Task: estimate the ML-r2SCAN with HSE06 band edges result for holmium substituting for calcium in Ca1 O7 P2 Pd1 (space group Imma) (remark: further charges may be stable; 4f levels left out).
Answer: transition level ε(0/1+) measured from the VBM 1.95 eV

Q: What does ML-r2SCAN with HSE06 band edges give for sulfur on the gallium site in Ag1 Ga1 S2 (space group I-42d) (remark: further charges may be stable)?
A: The transition level ε(0/1+) measured from the VBM is 0.52 eV.